Surrogate-model predictions

Formula & Space group & System & Method & Migration barrier [eV] \\
\hline
GaP (gallium phosphide) & - & $\mathrm{As_{i}}$ diffusion, triply positive & estimated r²SCAN & 1.46 \\
YF$_3$ (yttrium fluoride) & Pnma & $\mathrm{S_{i}}$ diffusion, orthorhombic, doubly negative & ML-estimated r²SCAN & 1 \\
Ir (iridium) & - & migration of the $\mathrm{S_{Ir}}$–$\mathrm{V_{Ir}}$ pair & surrogate r²SCAN & 1.71 \\
Al$_2$O$_3$ (alumina) & C2/m & $\mathrm{Fe_{i}}$ diffusion, θ-phase, doubly positive & ML-r²SCAN & 0.57 \\
C (carbon) & Fd-3m & $\mathrm{Fe_{i}}$ diffusion, diamond-cubic, singly positive & ML-r²SCAN & 1.83 \\
HfZrO$_4$ (HZO) & Pc & $\mathrm{Al_{i}}$ diffusion, ordered ferroelectric, singly negative & ML-predicted r²SCAN & 1.52 \\
In$_2$O$_3$ (indium oxide) & Ia-3 & $\mathrm{Ge_{i}}$ diffusion, bixbyite, net charge +4 & surrogate r²SCAN & 1.55 \\
HfSiO$_4$ (hafnium silicate) & I4$_1$/amd & $\mathrm{Ru_{i}}$ diffusion, zircon-type, triply positive & estimated r²SCAN & 1.02 \\
Cu$_2$O (cuprous oxide) & Pn-3m & $\mathrm{Ta_{i}}$ diffusion, cuprite, doubly positive & ML-HSE06 & 1.07 \\
AlN & P63mc & Mn migration by the vacancy mechanism, wurtzite, on Al's site, paired with a vacancy of Al, charge +1 & ML-r²SCAN & 2.9 \\
InGaAs$_2$ & P-4m2 & $\mathrm{W_{i}}$ diffusion, ordered zinc-blende, triply positive & estimated r²SCAN & 1.3 \\
Si (silicon) & - & $\mathrm{Sb_{i}}$ diffusion, singly negative & estimated r²SCAN & 0.8 \\
CaF$_2$ (calcium fluoride) & Fm-3m & migration of the $\mathrm{I_{F}}$–$\mathrm{V_{F}}$ pair, fluorite-type, triply positive & surrogate r²SCAN & 2.44 \\
CdTe (cadmium telluride) & - & $\mathrm{Br_{i}}$ diffusion, singly negative & ML-r²SCAN & 0.83 \\
SnO & P4/nmm & Br migration by the interstitial mechanism, tetragonal, charge +1 & ML-r²SCAN & 0.5 \\
Ti & P63/mmc & As migration by the vacancy mechanism, hcp, on Ti's site, paired with a vacancy of Ti & ML-predicted r²SCAN & 0.92 \\
TiO2 & P42/mnm & Br migration by the vacancy mechanism, rutile, on O's site, paired with a vacancy of O, charge +1 & ML-estimated r²SCAN & 2.64 \\
SiC (silicon carbide) & P6$_3$mc & $\mathrm{Mg_{i}}$ diffusion, 4H, doubly positive & ML-predicted r²SCAN & 2.45 \\
BAs & F-43m & Ba migration by the interstitial mechanism, zinc-blende, charge +2 & ML-r²SCAN & 1.85 \\
ZrO$_2$ (zirconia) & P4$_2$/nmc & $\mathrm{Mo_{i}}$ diffusion, tetragonal, net charge +4 & ML-predicted r²SCAN & 2.54 \\
BN (boron nitride) & F-43m & $\mathrm{Al_{i}}$ diffusion, zinc-blende, singly negative & ML-HSE06 & 2.65 \\
LiTaO$_3$ (lithium tantalate) & R3c & $\mathrm{Pd_{i}}$ diffusion, rhombohedral, doubly positive & ML-estimated HSE06 & 1.87 \\
ZnSe (zinc selenide) & - & migration of the $\mathrm{Lu_{Zn}}$–$\mathrm{V_{Zn}}$ pair, singly negative & surrogate r²SCAN & 1.64 \\
Si2N2O & Cmc21 & Sc migration by the interstitial mechanism, orthorhombic, charge +1 & surrogate r²SCAN & 0.83 \\